Output of a DFT surrogate for real and hypothetical materials (not calculations):

At the ML-r2SCAN+rVV10 level, C18H18Cl2F4N2Ca (P-1) shows a Poisson's ratio ν of 0.33.

According to ML-r²SCAN, Hf2S (Pnma) has a Poisson's ratio ν of 0.28.

According to ML-r²SCAN, NbGeP (P4/nmm) has a Poisson's ratio ν of 0.24.

At the ML-r²SCAN level, Li8CeSi6O18 (R-3m) shows a Poisson's ratio ν of 0.28.

According to ML-r²SCAN, YVPO (C2/m) has a Poisson's ratio ν of 0.27.

At the ML-r2SCAN+rVV10 level, LaCo (R-3m) shows a Poisson's ratio ν of 0.32.

According to ML-r²SCAN, Ni3Ta2O8 (Cmce) has a Poisson's ratio ν of 0.31.

At the ML-r²SCAN level, YCuGa3 (I4mm) shows a Poisson's ratio ν of 0.28.

According to ML-r²SCAN, Y2ZrN2S2 (I4/mmm) has a Poisson's ratio ν of 0.25.

At the ML-r²SCAN level, Ca3Ni4B4N3 (I4/mmm) shows a Poisson's ratio ν of 0.27.

According to ML-r²SCAN, Hf2Se3 (Cc) has a Poisson's ratio ν of 0.24.

At the ML-r²SCAN level, Co4Cu5 (P4mm) shows a Poisson's ratio ν of 0.32.

At the ML-r²SCAN level, YPt2B2C (I4/mmm) shows a Poisson's ratio ν of 0.33.

At the ML-r2SCAN+rVV10 level, Tl2Y4S7 (P-1) shows a Poisson's ratio ν of 0.27.

At the ML-r²SCAN level, SrRh2MnP (P4/nmm) shows a Poisson's ratio ν of 0.30.

According to ML-r²SCAN, BaSrInAg7 (C222) has a Poisson's ratio ν of 0.35.